Surrogate-model predictions

Re(0001) on Ta2O5(111) (B-type pentoxide structure); surrogate r2SCAN+rVV10 (remark: this method failed a lab check: a work of adhesion's change between two substrates); W_sep: 1.4 J m-2
I4/mmm La2BiO2(101) on I41/amd YVO4(100); surrogate r2SCAN+rVV10 (remark: this method failed a lab check: work of separation); W_sep: 1 J m-2
film of LiGa (110) (Fd-3m) on CuGaO2 (01-12) (R-3m); surrogate r2SCAN+rVV10 (remark: this method failed a lab check: work of separation); W_sep: 1.3 J m-2
Pm-3m LaMg(100) on Cmcm Pd3Te2(110); surrogate r2SCAN+rVV10; W_sep: 3.1 J m-2
film of Mo2B (211) (I4/mcm) on PdTe2 (0001) (P-3m1); surrogate r2SCAN+rVV10; W_sep: 2.2 J m-2
film of LaOS (110) (Cmce) on CaBr2 (100) (Pnnm); surrogate r2SCAN+rVV10; W_sep: 0.6 J m-2
film of BaF2 (110) (Fm-3m) on PbS (110) (Fm-3m); surrogate r2SCAN+rVV10; W_sep: 0.5 J m-2
Fm-3m Pd(100) on I41/amd ScVO4(101); surrogate r2SCAN+rVV10 (remark: this method failed a lab check: work of separation); W_sep: 1.2 J m-2
film of LaMg (100) (Pm-3m) on HfW2 (111) (Fd-3m); surrogate r2SCAN+rVV10; W_sep: 3 J m-2
film of Be (0001) (P63/mmc) on ZrW2 (100) (Fd-3m); surrogate r2SCAN+rVV10; W_sep: 4.1 J m-2
film of FePt (001) (P4/mmm) on Ta3Al2C (100) (P4132); surrogate r2SCAN+rVV10; W_sep: 4.5 J m-2
film of W (110) (Pm-3n) on HfTe3 (001) (P21/m); surrogate r2SCAN+rVV10; W_sep: 2.1 J m-2
film of Ni3Ge (111) (Pm-3m) on ZrO2 (001) (P42/nmc); surrogate r2SCAN+rVV10 (remark: this method failed a lab check: work of separation); W_sep: 1.1 J m-2
film of SrO (100) (Fm-3m) on ZnS (100) (F-43m); surrogate r2SCAN+rVV10; W_sep: 1.2 J m-2
film of Ir3Si4 (100) (Pnma) on HfSe3 (101) (P21/m); surrogate r2SCAN+rVV10 (remark: this method failed a lab check: work of separation); W_sep: 1.4 J m-2
R-3m PtCoO2(0001) on P42/mnm TaO2(100); surrogate r2SCAN+rVV10; W_sep: 3.9 J m-2
film of NbN (100) (Fm-3m) on Ni3P (100) (I-4); surrogate r2SCAN+rVV10; W_sep: 3 J m-2
film of Ru4Si3 (001) (Pnma) on Ba4Sb2O (001) (I4/mmm); surrogate r2SCAN+rVV10 (remark: this method failed a lab check: work of separation); W_sep: 1.4 J m-2
film of TaO2 (110) (P42/mnm) on WSe2 (0001) (P63/mmc); surrogate r2SCAN+rVV10 (remark: this method failed a lab check: work of separation); W_sep: 0.3 J m-2
Fm-3m ErSb(100) on P4/nmm AcOCl(001); surrogate r2SCAN+rVV10 (remark: this method failed a lab check: work of separation); W_sep: 0.8 J m-2
I-42d CuBS2(110) on R-3m NaYS2(10-14); surrogate r2SCAN+rVV10; W_sep: 0.4 J m-2
P63/mcm Sc5Si3(0001) on Fm-3m Mg2Sn(111); surrogate r2SCAN+rVV10 (remark: this method failed a lab check: work of separation); W_sep: 2.2 J m-2
film of NiGe (101) (Pnma) on La2O2Se (0001) (P-3m1); surrogate r2SCAN+rVV10 (remark: this method failed a lab check: work of separation); W_sep: 1 J m-2
film of YVO4 (110) (I41/amd) on CuI (110) (F-43m); surrogate r2SCAN+rVV10; W_sep: 0.3 J m-2
film of InF3 (01-12) (R-3c) on GaN (10-10) (P63mc); surrogate r2SCAN+rVV10; W_sep: 1.3 J m-2
film of HfH2 (101) (I4/mmm) on NiAl (110) (Pm-3m); surrogate r2SCAN+rVV10; W_sep: 2.6 J m-2
I4/mmm Mn2Au(110) on R-3c IrF3(0001); surrogate r2SCAN+rVV10 (remark: this method failed a lab check: work of separation); W_sep: 3.2 J m-2
film of Sr (10-11) (P63/mmc) on Fe3C (010) (Pnma); surrogate r2SCAN+rVV10; W_sep: 1.8 J m-2
film of PtGe2 (110) (Pnnm) on Pt (111) (Fm-3m); surrogate r2SCAN+rVV10; W_sep: 3.2 J m-2
film of RbYS2 (10-14) (R-3m) on SnSe (100) (Pnma); surrogate r2SCAN+rVV10; W_sep: 0.5 J m-2
film of CdSe (10-10) (P63mc) on Bi2O2Se (101) (I4/mmm); surrogate r2SCAN+rVV10; W_sep: 0.5 J m-2
film of GeTe (11-20) (R3m) on AlF3 (10-14) (R-3c); surrogate r2SCAN+rVV10; W_sep: 0.4 J m-2